Calculated results with some random noise added

Within approximate r2SCAN, Ti interstitial, q = +2 in Ge (space group Fd-3m) (diamond-cubic, unpaired electrons: 2) is found to have a diffusion barrier (in all three dimensions) of 0.89 eV.
Within approximate r2SCAN, Co(i), q = +2 in CaF2 (space group Fm-3m) (fluorite-type, unpaired electrons: 3) (remark: By the program's test, r2SCAN's top is a crossing of two electronic states, and not a smooth saddle) is found to have an energy barrier for diffusion (excluding formation) (in all three dimensions) of 3.03 eV.
Pd migration by the interstitial mechanism in CdTe (space group F-43m) (zinc-blende, charge 0) was studied in approximate r2SCAN, where its migration energy (in all three dimensions) equals 0.57 eV.
The B_In–V_In complex with charge -3 in InP (space group F-43m) (zinc-blende) was studied in approximate r2SCAN, where its migration barrier (in all three dimensions) equals 2.83 eV.
Within approximate r2SCAN, Si_int with charge +2 in BN (hexagonal) is found to have an activation energy for migration (within the (0 0 1) plane) of 0.82 eV.
Within approximate r2SCAN, Au hopping via vacancies in Rh (space group Fm-3m) (fcc, on Rh's site, paired with a vacancy of Rh) is found to have a migration enthalpy (in all three dimensions) of 1.74 eV.
Within approximate HSE06, vanadium migration by the interstitial mechanism in Si3N4 (space group P63/m) (β-phase, charge +2, unpaired electrons: 3) is found to have a migration barrier Em in the [0 0 1] direction of 0.81 eV.
Within approximate HSE06, interstitial Ru [+2] in hexagonal La2O3 (remark: If the spin changes on the way, to 2 unpaired electrons, the barrier in r2SCAN could be as low as 2.71 eV; If the spin changes on the way, to 2 unpaired electrons, the barrier in HSE06 could be as low as 2.69 eV) is found to have a migration barrier (within the (0 0 1) plane) of 3.05 eV.
Within approximate r2SCAN, migration of interstitial Mn in Al2O3 (space group C2/m) (θ-phase, charge 0, unpaired electrons: 3) is found to have a long-range migration barrier (along [0 1 0]) of 0.09 eV.
Within approximate r2SCAN, the -2 state of Hf(Y) diffusing via V(Y) in rhombohedral YOF is found to have a long-range migration barrier (within the (0 0 1) plane) of 3.13 eV.
Within approximate r2SCAN, Ca interstitial, q = +2 in Si2N2O (space group Cmc21) (orthorhombic) is found to have a migration barrier (along [0 0 1]) of 0.74 eV.
Within approximate r2SCAN, interstitial N in bcc W is found to have a migration barrier (in all three dimensions) of 1.11 eV.